# Output of a DFT surrogate for materials that may not exist (not simulated directly)

ML-r²SCAN+rVV10 shifted to the HSE06 gap run on Cs3KTl2Cl6 (space group C2/m) finished: constringence = 30.6
ML-r²SCAN+rVV10 run on La6Ni3Te3P3S2 (space group Fmmm) finished: cohesive energy per atom with spin-orbit coupling (SOC) = 5.36 eV per atom
ML-r²SCAN run on Ni5Pd (space group Cmmm) finished: phonon free energy Fph(600 K) = -127 meV atom⁻¹
ML-r²SCAN+rVV10 run on Hf3Fe9Si4As15 (space group P-31m) finished: Debye temperature from the mean phonon frequency = 384 K
ML-r²SCAN+rVV10 run on Ti3IrTe8 (space group R-3m) finished: mean atomic volume = 27.9 Å3/atom
ML-HSE06 with spin–orbit coupling run on Cd0.1875Mg0.8125S/Hg0.0625Mg0.9375S0.625Se0.375 on ZnSe(001) finished: predicted energy gap of Hg0.0625Mg0.9375S0.625Se0.375 = 3.31 eV
ML-r²SCAN run on KFeO2 (potassium ferrite) (space group R-3m), (11-20)-oriented surface finished: predicted energy gap at the surface = 2.13 eV
ML-r²SCAN+U run on NaCoTaO4 (space group Pbcn) finished: energy span of the magnon dispersion = 5.8 meV